Machine-learning estimates, not calculations

Ti5Si3(10-10) on a Ti3Ge(110) substrate / estimated r²SCAN+rVV10 / W_sep: 3.82 J m⁻²
Co2MnSi(110) on an AuSn(0001) substrate / estimated r²SCAN+rVV10 / W_sep: 2.43 J m⁻²
Ru(10-11) on a LuRh2(100) substrate / estimated r²SCAN+rVV10 / W_sep: 4.33 J m⁻²
Mo2GaC(0001) on a TaTe2(20-1) substrate / estimated r²SCAN+rVV10 / W_sep: 2.07 J m⁻²
Sr3BiN(110) on a CaGeN2(100) substrate / estimated r²SCAN+rVV10 / W_sep: 1.53 J m⁻²
Pd(100) on an YSb(100) substrate / estimated r²SCAN+rVV10 / W_sep: 2.91 J m⁻²
Pnma SrSnO3(010) on F-43m ZnSe(110) / estimated r²SCAN+rVV10 / W_sep: 0.97 J m⁻²
Pm-3n Mo3Si(110) on Pnma Ca3SiO(001) / estimated r²SCAN+rVV10 (remark: this method failed a lab check: work of separation) / W_sep: 2.34 J m⁻²